Machine-learning estimates, not calculations

estimated hybrid DFT (HSE06) run on baddeleyite-type HfO2, Mo_Hf-La_Hf complex finished: binding energy (positive if they attract) (La_Hf(-1) + Mo_Hf(-1) → La_Hf–Mo_Hf(-2)) = -0.05 eV
ML-hybrid DFT (HSE06) run on wurtzite GaN (space group P63mc), interstitial F next to interstitial N finished: binding energy (positive if they attract) (F_i(+1) + N_i(+1) → F_i–N_i(+2)) = 1.69 eV